These calculated values have been blurred a little, so none is exact

We ran approximate HSE06 on a nearest-neighbor pair of oxygen at a carbon site and magnesium replacing a carbon atom in diamond (C) and found that its complex binding energy, Mg_C(+1) + O_C(+1) → Mg_C–O_C(+2) is 4.28 eV. When a single N atom replacing O immediately neighbouring La occupying one Hf site in zircon-type HfSiO4 is calculated with approximate HSE06, the complex binding energy for total charge 0 is 0.39 eV.